Approximate values: calculated results with some random noise added.

Question: For a nitrogen–tin defect pair (N<sub>O</sub>–Sn<sub>In</sub>) in IGZO (P2/m, atomically ordered alloy), what is the metastable (4+/3+) thermodynamic transition level below the conduction band edge in approximate HSE06? Answer: 2.11 eV.
The predicted E<sub>c</sub> − E<sub>F</sub> at the interface for Cmcm ZrSi2(010) on Fd-3m MgRh2O4(100) (remark: this method failed a lab check: a barrier's change between two metals on one substrate), using approximate r2SCAN+rVV10 with HSE06 band edges, is 1.51 eV.
If you need the (+/0) thermodynamic transition level above the valence band edge for a hafnium–vacancy defect pair (Hf<sub>Al</sub>–V<sub>N</sub>) in aluminum nitride, approximate r²SCAN gives 2.4 eV.
Property: relative energy ΔE (Si site, Si atomic layer 6, main interface site = 0); system: Sn in place of Ge or Si at the interface of Ge on Si(001) (1.69×10¹⁴ per cm²); approximate r²SCAN value: 0.09 eV.
Density functional theory with approximate r²SCAN puts the (0 0 1) in-plane migration barrier for In migration by the vacancy mechanism in GaN (P63mc, wurtzite, on Ga's site, paired with a vacancy of Ga, charge -3) at about 2.75 eV.
[approximate r²SCAN] The interfacial segregation energy relative to bulk In<sub>0.5</sub>Ga<sub>0.5</sub>As for N in place of As or P at the interface of In0.5Ga0.5As on InP(001) (0.72×10¹⁴ per cm²) is about -0.06 eV.
What does approximate HSE06 give for the metastable (-/2-) thermodynamic transition level below the conduction band edge of a sodium–vacancy defect pair (Na<sub>Sr</sub>–V<sub>Sr</sub>) in tetragonal strontium titanate (I4/mcm) (remark: sensitive to the host's soft mode; the perfect host can distort, which the reference lacks)? about 2.18 eV.
Note on a nitrogen-vacancy complex (N<sub>Ge</sub>–V<sub>Ge</sub>) in germanium: (-/2-) thermodynamic transition level above the valence band edge with approximate r²SCAN is about 0.58 eV.
For a system consisting of a copper–sulfur defect pair (Cu<sub>Ga</sub>–S<sub>As</sub>) in gallium arsenide, the approximate HSE06 E<sub>bind</sub> for neutral defects (positive means attraction) is 1.7 eV.
System: Zn_Al, Zn_Ga or Zn_In at the In<sub>0.5</sub>Al<sub>0.5</sub>As/In<sub>0.5</sub>Ga<sub>0.5</sub>As(001) interface (sheet concentration of 1.44×10¹⁴ atoms/cm²); functional: approximate HSE06; partition energy in In<sub>0.5</sub>Al<sub>0.5</sub>As relative to In<sub>0.5</sub>Ga<sub>0.5</sub>As: about 0.35 eV.
The electron barrier from GaAs<sub>0.5</sub>Sb<sub>0.5</sub> into In<sub>0.5625</sub>Al<sub>0.4375</sub>As for GaAs0.5Sb0.5/In0.5625Al0.4375As on GaAs0.5Sb0.5(001), according to approximate HSE06 with spin–orbit coupling, is 0.2 eV.
